Within ML-r²SCAN, Mg₂SbN₃ (C2/c) is found to have an elastic tensor component C33 of 349 GPa.

Y₂Ag₂Si₂B (C2/m) was studied in ML-r²SCAN, where its elastic tensor component C33 equals 171 GPa.